Calculated results with some random noise added

At the approximate HSE06 level, the Hf vacancy as a nearest neighbour of a vacancy on the O sublattice in HfSiO4 [I41/amd] shows an energy of the 0/-2 transition below the conduction band bottom of 5.17 eV. At the approximate HSE06 level, Si substituting for Y beside N at an O site in cubic Y2O3 [Ia-3] shows a +3/+2 thermodynamic level below the CBM of 3.36 eV. At the approximate HSE06 level, the 1NN complex of a vacant La site with F substituting for O in hexagonal La2O3 (remark: the host may rearrange around F_O–v_La(+1); the host may rearrange around F_O–v_La(0); F_O–v_La can rearrange into a lower defect) shows a transition level below conduction band (+1/0) of 4.69 eV. According to approximate HSE06, a Sc atom occupying a Si site next to interstitial H in 4H-SiC (remark: at or just beyond a band edge in HSE06) has a E_C − ε(+1/0) of 2.9 eV. At the approximate HSE06 level, the Al_Zr substitutional defect directly beside Al at a site normally held by Hf in Hf0.5Zr0.5O2 in hafnia's polar orthorhombic form, with Hf and Zr in alternate (001) planes (remark: the host may rearrange around Al_Hf–Al_Zr(0)) shows a transition level below conduction band (0/-2) of 4.14 eV. At the approximate HSE06 level, N on O's site in Cu2O [Pn-3m] shows a 0/-1 level below the conduction band minimum of 1.15 eV. According to approximate HSE06, Si replacing a Hf atom paired with Ti in place of one Hf atom in HfO2 [Pca21] (remark: the host may rearrange around Si_Hf–Ti_Hf(+2)) has a E_C − ε(+2/+1) of 5.32 eV. At the approximate HSE06 level, a boron vacancy next to a missing nitrogen atom in bulk hexagonal BN (remark: the host may rearrange around v_B–v_N(-2)) shows a ε(-1/-2) measured down from the conduction band edge of 1.18 eV. According to approximate HSE06, Be replacing an Al atom in α-Al2O3 has a E_C − ε(0/-1) of 6.41 eV. At the approximate HSE06 level, the nearest-neighbour pair of N on the O sublattice and the Hf_Al substitutional defect in rhombohedral LaAlO3 (remark: Hf_Al–N_O(+5) is lower with its parts further apart; Hf_Al–N_O(+5) may not be converged; Hf_Al–N_O(+4) has rearranged away from the named sites; Hf_Al–N_O(+4) may not be converged) shows a CBM-referenced depth of ε(+5/+4) of 4.47 eV. According to approximate HSE06, Si vacancy in beta-Si3N4 (remark: v_Si(-4) may not be converged; v_Si can rearrange into a lower defect) has a distance of the -3/-4 level below the conduction band of 2.92 eV. At the approximate HSE06 level, an Y atom occupying a Ge site paired with an extra, interstitial H atom in α-quartz GeO2 [P3121] (remark: the host may rearrange around Y_Ge–H_i(+2)) shows a +2/+1 thermodynamic level below the CBM of 4.41 eV.